Surrogate-model predictions

Y3Al5O12 [Ia-3d], Te migration by the interstitial mechanism, garnet, charge 0 by estimated HSE06 → migration barrier 0.8 eV
Si, chromium interstitial migration, +1 charge state by surrogate r2SCAN → migration barrier 0.86 eV
bixbyite In2O3 [Ia-3, cubic], calcium–manganese defect pair (Ca_In–Mn_i) by ML-estimated HSE06 (remark: shallow levels aren't counted) → double donor level (2+/+) above E_v 1.78 eV
monoclinic Ga2O3, carbon–carbon defect pair (C_Ga–C_Ga) by ML-HSE06 (remark: shallow levels aren't counted) → triple donor level (3+/2+) above E_v 0.55 eV
ZnO, sulfur–nitrogen defect pair (S_O–N_i) by ML-estimated HSE06 → pairing energy (positive = bound) for Fermi level in the middle of the gap 0 eV
theta-Al2O3 [C2/m, monoclinic], phosphorus–yttrium defect pair (P_O–Y_Al) by ML-HSE06 (remark: shallow levels aren't counted) → acceptor level (0/-) below E_c 3.32 eV
4H-SiC [P63mc], Be on C's site next to Se on C's site by ML-estimated HSE06 → pairing energy (positive = bound) for (Be_C-Se_C)⁰ formed from Be_C²⁻ + Se_C²⁺ 2 eV
quartz (SiO2) [P3221, trigonal], arsenic–carbon defect pair (As_O–C_O) by ML-HSE06 → pairing energy (positive = bound) for (As_O-C_O)⁺ formed from As_O⁺ + C_O⁰ 3.75 eV